Surrogate-model predictions

Calculations on migration of the Pd interstitial in ZnS (zinc sulphide) [F-43m, #216] (zinc-blende, charge state +2) with estimated r²SCAN yield a migration barrier of 0.69 eV.

Calculations on diffusion of the Ba_Ga-v_Ga complex in GaSb (gallium antimonide) [F-43m, #216] (zinc-blende, charge state +2) with surrogate HSE yield a migration barrier of 2.06 eV.

With estimated r²SCAN, we obtain for migration of the Ca interstitial in BAs (boron arsenide) [F-43m, #216] (zinc-blende, charge state +2) a migration barrier of 2.02 eV.

Calculations on diffusion of the I_O-v_O complex in HfO2 (hafnia) [P2_1/c, #14] (monoclinic, charge state +1) with ML-predicted HSE yield a migration barrier of 3.26 eV.

Calculations on migration of the Re interstitial in WS2 (tungsten disulphide) [P6_3/mmc, #194] (bulk 2H, charge state 0) with ML-HSE yield a migration barrier of 1.38 eV.

Calculations on diffusion of the Ca_Co-v_Co complex in Co (cobalt) [P6_3/mmc, #194] (hcp) with ML-estimated r²SCAN yield a migration barrier of 1.3 eV.

Calculations on Ge migration by the interstitial mechanism in ZnSe [F-43m] (zinc-blende, charge +4) with estimated r²SCAN yield a migration barrier of 1.68 eV.

Calculations on the silver–vacancy pair moving on the nitrogen sublattice in WC-type TaN with ML-r²SCAN yield a migration barrier of 4.85 eV.

Calculations on migration of the W interstitial in Y3Al5O12 (yttrium aluminum garnet) [Ia-3d, #230] (garnet, charge state +1) with ML-r²SCAN yield a migration barrier of 1.24 eV.

Calculations on migration of the Fe interstitial in GaN (gallium(III) nitride) [P6_3mc, #186] (wurtzite, charge state 0) with surrogate r²SCAN yield a migration barrier of 0.91 eV.

With ML-predicted r²SCAN, we obtain for diffusion of the C_Ge-v_Ge complex in Ge (germanium) [Fd-3m, #227] (diamond-cubic, charge state -1) a migration barrier of 2.28 eV.

With ML-estimated r²SCAN, we obtain for diffusion of the F_Te-v_Te complex in CdTe (cadmium telluride) [F-43m, #216] (zinc-blende, charge state +3) a migration barrier of 1.1 eV.

Calculations on migration of the Ta interstitial in GaP (gallium(III) phosphide) [F-43m, #216] (zinc-blende, charge state +3) with ML-r²SCAN yield a migration barrier of 1.61 eV.

Calculations on Ca migration by the vacancy mechanism in Mo [Im-3m] (bcc, on Mo's site, paired with a vacancy of Mo) with ML-r²SCAN yield a migration barrier of 1.65 eV.

With ML-estimated HSE, we obtain for migration of the Nb interstitial in Si (silicon) [Fd-3m, #227] (diamond-cubic, charge state +2) a migration barrier of 2.11 eV.

With ML-predicted HSE, we obtain for migration of the Ag interstitial in ZrSiO4 (zirconium orthosilicate) [I4_1/amd, #141] (zircon-type, charge state +2) a migration barrier of 0.32 eV.